Estimates for ideal, clean interfaces

film of Nb$_2$AlC(0001) [P6$_3$/mmc] on VRh$_3$(100) [Pm$\bar{3}$m]
functional: ML-estimated r²SCAN+rVV10
work of separation per unit area: 5.8 J m⁻²

Fm-3m ZrC(100) on I4/mcm TiSb2(101)
functional: ML-estimated r²SCAN+rVV10
work of separation per unit area: 1.8 J m⁻²